Formula  Space group  Method  Effective hole mass [m0]
Cs3VSe2S2  Fmm2  ML-r2SCAN+rVV10  1.89